A fitted model's guesses for possibly hypothetical materials:

We ran ML-r²SCAN on the largely disordered Sr3Ir/amorphous SiO2 interface (remark: a learned potential made the glass; this method failed a lab check) and found that its effective gate work function φm,eff is 2.8 eV.
When the crystalline MoNb/amorphous HfO2 interface, with 7 O/nm² at the interface is calculated with ML-r²SCAN (remark: a learned potential made the glass; this method failed a lab check), the effective gate work function φm,eff is 4.3 eV.